Approximate values from a learned model for possibly hypothetical materials (not calculations).

With ML-r²SCAN, we obtain for V2RhIr in Pmm2 a plasma frequency of 4.12 eV.

Calculations on Nb2SnF11 in P6122, no. 178 with ML-r²SCAN yield a plasma frequency of 0.58 eV.

With ML-r²SCAN, we obtain for VTi2N3 in Pnma, no. 62 a plasma frequency of 4.04 eV.

With ML-r²SCAN, we obtain for IrCaLa2 in Pnna, no. 52 a plasma frequency of 2.01 eV.

Calculations on InAu2Lu in Cm, no. 8 with ML-r²SCAN yield a plasma frequency of 5.19 eV.

Calculations on Hf2Te3 in R-3, no. 148 with ML-r²SCAN+rVV10, from the Fermi surface yield an average Drude plasma frequency of 2.66 eV.

With ML-r²SCAN+rVV10, we obtain for Bi5PbCa2 in Cmmm, no. 65 a plasma frequency of 5.98 eV.

With ML-r²SCAN, we obtain for Sc2YSi3 in P41, no. 76 a plasma frequency of 2.16 eV.

With ML-r²SCAN, we obtain for MoSc12I2O12 in Pmmm, no. 47 a plasma frequency of 2.51 eV.

Calculations on W2RhPt11Zn3Sr2 in Cmc21, no. 36 with ML-r²SCAN yield a plasma frequency of 2.49 eV.

With ML-r²SCAN, we obtain for HfPt6Ti in P4/mmm a plasma frequency of 2.08 eV.

With ML-r²SCAN, we obtain for Y2Au2Zn in P4/mbm a plasma frequency of 4.46 eV.

Calculations on Rh6RuCr in P4/mmm, no. 123 with ML-r²SCAN yield a plasma frequency of 5.99 eV.

Calculations on Ag2BiCuF8 in P-1 with ML-r²SCAN yield a plasma frequency of 0.75 eV.

With ML-r²SCAN, we obtain for Zn6MgY2 in P-3m1, no. 164 a r2SCAN plasma frequency of 4.75 eV.

Calculations on RuRh2Al4 in I4/mmm with ML-r²SCAN yield a plasma frequency of 4.23 eV.